These calculated values have been blurred a little, so none is exact.

Within approximate HSE06, the charge-state transition level (0/−) under the CBM for a defect pair of sodium at the magnesium position and nitrogen at the oxygen position (Na_Mg–N_O) in rocksalt MgO comes to about 5.08 eV.
Checked the approximate HSE06 charge-state transition level (+/0) under the CBM for sulfur at the oxygen position (S_O) in α-quartz SiO₂ and got about 6.29 eV.
The charge-state transition level (0/2−) under the CBM for a zinc–tellurium divacancy (Va_Zn–Va_Te) in sphalerite ZnTe, according to approximate HSE06, is 0.54 eV.
Question: For Hf on Al's site next to N on O's site in theta-Al2O3 (C2/m), what is the charge-state transition level (0/−) under the CBM in approximate HSE06? Answer: 0.63 eV.
Entry for a defect pair of a hydrogen interstitial and a native carbon interstitial (Hᵢ–Cᵢ) in diamond (C): approximate HSE06 charge-state transition level (0/−) under the CBM = about 1.40 eV.
Within approximate HSE06, the charge-state transition level (+/0) under the CBM for a defect pair of beryllium at the boron position and an arsenic-on-boron antisite (Be_B–As_B) in zincblende BAs comes to about 0.0 eV.
The approximate HSE06 value of the charge-state transition level (4−/6−) under the CBM for a defect pair of phosphorus at the silicon position and phosphorus at the silicon position (P_Si–P_Si) in beta-Si₃N₄ (remark: some electrons of P_Si–P_Si(-4) may be the host's own; P_Si–P_Si(-4) may not be converged; P_Si–P_Si(-6) may not be converged; some electrons of P_Si–P_Si(-6) may be the host's own) is 0.41 eV.
What does approximate HSE06 give for the charge-state transition level (2−/3−) under the CBM of a defect pair of titanium at the silicon position and phosphorus at the silicon position (Ti_Si–P_Si) in β-Si₃N₄ (remark: some electrons of P_Si–Ti_Si(-3) may be the host's own)? about 0.2 eV.
